Approximate values from a learned model for possibly hypothetical materials (not calculations).

Calculations on Cd(0001) on Si-ended RuSi(111) (caesium chloride structure) with ML-r²SCAN+rVV10 (remark: this method failed a lab check) yield a work of separation (WoS) of 1.64 J/m2.

With ML-r²SCAN+rVV10 with HSE06 band edges, we obtain for a film of Mo$_2$C(010) on NaBiO$_3$(0001) (remark: this method failed a lab check) a Φ$_{Bn}$ of -0.73 eV.

With ML-r²SCAN, we obtain for Pt$_5$MnSb (P4/mmm) a ρ(300 K) of 15.1 micro-ohm cm.

Calculations on P-4m2 Si3Ge(112) [diamond structure (110)] on Fm-3m LiF(100) with ML-r²SCAN+rVV10 with HSE06 band edges yield a hole barrier from the film into the substrate of 5.60 eV.

Calculations on Pt$_7$Te$_2$ (R32) with ML-r²SCAN yield a shear modulus G of 34.8 GPa.

Calculations on the (100) surface of BeCuPb2As4 (I-42m) with ML-r²SCAN+rVV10 yield a specific surface energy of 0.61 J/m2.

Calculations on SnO$_2$(101) on a Ru(0001) substrate with ML-r²SCAN+rVV10 (remark: this method failed a lab check) yield a work of interfacial separation of 2.94 J/m2.

Calculations on a neutral Zn vacancy defect in Ba$_3$Al$_2$Zn$_2$ (Immm) (zinc-rich environment) with ML-r²SCAN yield an E$_{form}$ of 0.81 eV.